formula  space group  method  lattice vibrational free energy at 298 K [meV atom⁻¹]
gallium hafnium tantalum oxide GaHfTaO6  P42nm, No. 102  ML-r2SCAN meta-GGA  43
Mg2In2O5  P312  ML-r2SCAN meta-GGA  40